Output of a DFT surrogate for known or invented materials (not calculations)

Within ML-r2SCAN with HSE06's shift, amorphous P57Cu43 oxide (remark: a learned potential made the glass; this method failed a lab check) is found to have a predicted Tauc gap of 4.39 eV. Within ML-r2SCAN with HSE06's shift, melt-quenched amorphous Ge$_{14}$Sb$_{12}$Se$_{64}$S$_{10}$ (remark: a learned potential made the glass; this method failed a lab check) is found to have a predicted Tauc gap of 1.68 eV. Within ML-r2SCAN with HSE06's shift, melt-quenched amorphous Ge$_{28}$Si$_{54}$Se$_{18}$ (remark: a learned potential made the glass; this method failed a lab check) is found to have a predicted Tauc gap of 1.05 eV. Within ML-r2SCAN with HSE06's shift, melt-quenched amorphous In$_8$Se$_{92}$ (remark: a learned potential made the glass; this method failed a lab check) is found to have a predicted Tauc gap of 1.32 eV. Within ML-r2SCAN with HSE06's shift, amorphous Ge12S64Ca24 (remark: a learned potential made the glass; this method failed a lab check) is found to have a predicted Tauc gap of 2.97 eV. Within ML-r2SCAN with HSE06's shift, melt-quenched amorphous Ge$_{16}$Si$_{29}$Te$_{17}$Se$_{38}$ (remark: a learned potential made the glass; this method failed a lab check) is found to have a predicted Tauc gap of 1.40 eV. melt-quenched amorphous As$_{55}$Se$_{45}$ was studied in ML-r2SCAN with HSE06's shift (remark: a learned potential made the glass; this method failed a lab check), where its predicted Tauc gap equals 1.35 eV. Within ML-r2SCAN with HSE06's shift, amorphous Si55Al32Y13 oxynitride with 15% N (remark: a learned potential made the glass; this method failed a lab check) is found to have a predicted Tauc gap of 5.60 eV. melt-quenched amorphous 58.7ZrO$_2$·19.8Ta$_2$O$_5$·21.6HfO$_2$ was studied in ML-r2SCAN with HSE06's shift (remark: a learned potential made the glass; this method failed a lab check), where its predicted Tauc gap equals 4.86 eV. Within ML-r2SCAN with HSE06's shift, melt-quenched amorphous Sn$_{26}$Ta$_{14}$Te$_{29}$Se$_{31}$ (remark: a learned potential made the glass; this method failed a lab check) is found to have a predicted Tauc gap of 0.95 eV. Within ML-r2SCAN with HSE06's shift, amorphous Si73Hf27 oxynitride with 65% N (remark: a learned potential made the glass; this method failed a lab check) is found to have a predicted Tauc gap of 3.93 eV. Within ML-r2SCAN with HSE06's shift, melt-quenched amorphous In$_{20}$Ge$_{20}$Sb$_{41}$Te$_{19}$ (remark: a learned potential made the glass; this method failed a lab check) is found to have a predicted Tauc gap of 0.27 eV. melt-quenched amorphous 76.6HfO$_2$·14.3La$_2$O$_3$·9.1SrO was studied in ML-r2SCAN with HSE06's shift (remark: a learned potential made the glass; this method failed a lab check), where its predicted Tauc gap equals 5.50 eV. amorphous Ge32Te60Si8 was studied in ML-r2SCAN with HSE06's shift (remark: a learned potential made the glass; this method failed a lab check), where its predicted Tauc gap equals 0.54 eV. melt-quenched amorphous Si$_{12}$Te$_{70}$S$_{18}$ was studied in ML-r2SCAN with HSE06's shift (remark: a learned potential made the glass; this method failed a lab check), where its predicted Tauc gap equals 0.66 eV. Within ML-r2SCAN with HSE06's shift, amorphous Si68Ca32 oxynitride with 47% N (remark: a learned potential made the glass; this method failed a lab check) is found to have a predicted Tauc gap of 5.08 eV.